Surrogate-model predictions

Formula; Theory; Remark; W_sep [J m-2]
P4/mmm FePt(100)/I4/mcm Ta₂B(211) junction; ML-r²SCAN+rVV10; -; 5
R-3c Ti2O3(11-20) on R-3m Y2C(0001); ML-r²SCAN+rVV10; -; 2.08
Fm-3m Pt(100)/I4₁md TaAs(103) junction; ML-r²SCAN+rVV10; -; 3.63
Fd-3m LuRh2(110) on Pnma CaTiO3(100); ML-r²SCAN+rVV10; this method failed a lab check: work of separation; 2.15
Fm-3m ScAs(100) on C2/m CuAl(001); ML-r²SCAN+rVV10; -; 1.74
Cmcm FeAl₆(001)/Pnnm Bi₂O₂S(110) junction; ML-r²SCAN+rVV10; this method failed a lab check: work of separation; 1.93
C2/m SrBi₂O₄(100)/Fm-3m SnTe(110) junction; ML-r²SCAN+rVV10; -; 0.37
Pnma GaO₂H(100)/I4/mmm OsAl₂(001) junction; ML-r²SCAN+rVV10; -; 1.81
I4₁md TaP(103)/Pm-3m KHgF₃(100) junction; ML-r²SCAN+rVV10; this method failed a lab check: work of separation; 2.01
P6₃/mmc Ti₂AlN(0001)/I-42d ZnSiAs₂(110) junction; ML-r²SCAN+rVV10; this method failed a lab check: work of separation; 3.15
P4/mmm TiAl(110)/Fm-3m Rh(100) junction; ML-r²SCAN+rVV10; -; 5.27
Fm-3m ThSe(100)/I-42d CdSnP₂(110) junction; ML-r²SCAN+rVV10; this method failed a lab check: work of separation; 1.41